Estimated by a model fitted to DFT

gallium nitride, interstitial potassium atom paired with an interstitial sodium atom (K$_\text{i}$–Na$_\text{i}$); surrogate HSE06 hybrid DFT; binding energy of the complex for (K$_\text{i}$-Na$_\text{i}$)$^{2+}$ formed from K$_\text{i}^{+}$ + Na$_\text{i}^{+}$ (positive means attraction) -0.31 eV
ordered Hf$_{0.5}$Zr$_{0.5}$O$_{2}$ in Pc, monoclinic, iron dopant on a zirconium site paired with antisite zirconium on the oxygen sublattice (Fe$_\text{Zr}$–Zr$_\text{O}$), an ordered alloy; ML-HSE06 hybrid DFT; binding energy of the complex for (Fe$_\text{Zr}$-Zr$_\text{O}$)$^{6+}$ formed from Fe$_\text{Zr}^{0}$ + Zr$_\text{O}^{6+}$ (positive means attraction) 1.77 eV
rutile tin dioxide in P4$_{2}$/mnm, tetragonal, selenium dopant on an oxygen site paired with an interstitial potassium atom (Se$_\text{O}$–K$_\text{i}$); ML-HSE06 hybrid DFT; binding energy of the complex for (Se$_\text{O}$-K$_\text{i}$)$^{+}$ formed from Se$_\text{O}^{0}$ + K$_\text{i}^{+}$ (positive means attraction) 0.16 eV
α-quartz SiO2 in P3221, Ca on Si's site next to Zr on Si's site; ML-estimated HSE06 hybrid DFT; binding energy of the complex for Fermi level at the valence band maximum (positive means attraction) 0.64 eV
tetragonal germanium dioxide, copper dopant on a germanium site paired with a niobium dopant on a germanium site (Cu$_\text{Ge}$–Nb$_\text{Ge}$); ML-HSE06 hybrid DFT; binding energy of the complex for neutral defects (positive means attraction) 3.79 eV
aluminum nitride, manganese dopant on an aluminum site paired with a manganese dopant on an aluminum site (Mn$_\text{Al}$–Mn$_\text{Al}$); ML-HSE06 hybrid DFT; binding energy of the complex for (Mn$_\text{Al}$-Mn$_\text{Al}$)$^{2+}$ formed from Mn$_\text{Al}^{+}$ + Mn$_\text{Al}^{+}$ (positive means attraction) -0.12 eV
sapphire (alumina), nitrogen dopant on an oxygen site paired with an interstitial sodium atom (N$_\text{O}$–Na$_\text{i}$); ML-HSE06 hybrid DFT (remark: shallow levels aren't counted); (+/2+) double donor level above the valence band 0.97 eV
monoclinic zirconia, diffusion of oxygen-site tellurium via oxygen vacancies, doubly positive; surrogate HSE06 hybrid DFT; migration barrier 2.62 eV
ferroelectric orthorhombic hafnium oxide, lutetium dopant on a hafnium site paired with a rhenium dopant on a hafnium site (Lu$_\text{Hf}$–Re$_\text{Hf}$); ML-HSE06 hybrid DFT; binding energy of the complex for (Lu$_\text{Hf}$-Re$_\text{Hf}$)$^{5-}$ formed from Lu$_\text{Hf}^{-}$ + Re$_\text{Hf}^{4-}$ (positive means attraction) -0.43 eV
tetragonal tin monoxide, interstitial beryllium atom paired with an interstitial hydrogen atom (Be$_\text{i}$–H$_\text{i}$); estimated HSE06 hybrid DFT; binding energy of the complex for (Be$_\text{i}$-H$_\text{i}$)$^{+}$ formed from Be$_\text{i}^{2+}$ + H$_\text{i}^{+}$ + 2 e⁻ (positive means attraction) -0.08 eV
gallium arsenide, aluminum dopant on a gallium site paired with a fluorine dopant on an arsenic site (Al$_\text{Ga}$–F$_\text{As}$); ML-HSE06 hybrid DFT; binding energy of the complex for neutral defects (positive means attraction) 0.57 eV
4H-silicon carbide, antimony dopant on a carbon site paired with a vanadium dopant on a silicon site; ML-predicted HSE06 hybrid DFT (remark: shallow levels aren't counted); (0/+) donor level above the valence band 1.59 eV